Formula & Space group & Case & Theory & Remark & Result \\
\hline
BaNi3FeO8 & C2/m & - & ML-r2SCAN+U & - & max. atomic-sphere spin moment m$_s$ 3.85 Bohr magnetons \\
Ba$_2$CaH$_3$Pd$_5$ & P2/m & - & ML-r2SCAN & - & modulus of elasticity in tension 67 GPa \\
Mo$_2$OsVW$_4$ & P$\bar{4}$m2 & - & ML-r2SCAN & - & imaginary part of the dielectric constant due to interband transitions at 3 eV 23.1 \\
TlCuIn2Te4 & I-4 & - & ML-r2SCAN & - & r2SCAN band gap without spin-orbit coupling 0.43 eV \\
IKO$_6$W & Imma & - & ML-r2SCAN & - & estimated direct band gap 2.98 eV \\
GaAs/Zn0.1875Cd0.3125Mg0.5Se on GaAs(001) & - & - & ML-HSE06 + SOC & - & estimated band gap of GaAs 1.30 eV \\
GaAs/AlGaN (Al content 87.5%) heterojunction, strained to AlN (0001) & - & - & ML-HSE06 + SOC & - & estimated band gap of Al$_{0.875}$Ga$_{0.125}$N 4.58 eV \\
C$_4$H$_5$O$_3$S & P$\bar{1}$ & - & ML-r2SCAN + SOC & - & spin splitting ΔE$_{VB}$ 0.00 meV \\
yttrium tantalate (YTaO$_4$) & I4$_1$/a & - & ML-r2SCAN & - & sub-bandgap reflectance 0.120 \\
CaCo$_8$S$_8$ & Fm$\bar{3}$m & (100) face & ML-r2SCAN & - & isotropic surface stress f (tensile positive) -0.42 N/m \\
GaMoO$_6$Ta & P4$_2$nm & - & ML-r2SCAN+U and HSE06 & - & highest transverse thin-film piezoelectric coefficient e$_{31}$,f 0.47 C/m2 \\
Ag$_3$LiS$_8$Sc$_3$Y & I4/mmm & - & ML-HSE06 & - & sub-bandgap reflectance 0.209 \\
O$_{23}$Ta$_{24}$Ti$_5$Zr$_6$ & Cmm2 & - & ML-r2SCAN & - & lowest-energy plasmon 18.2 eV \\
As$_2$BaO$_8$Zr & Pbcm & - & ML-r2SCAN & - & I$_{IR}$ of the strongest band 1561 km/mol \\
Ca2Ir6In & P-3m1 & - & ML-r2SCAN & - & minimum Drude plasma frequency over polarization directions 2.43 eV \\
CaSc$_2$Sr$_2$ & Amm2 & - & ML-r2SCAN & probably metallic, and in good metals electrons carry most of the heat & theoretical minimum κ$_L$ 0.378 W m⁻¹ K⁻¹ \\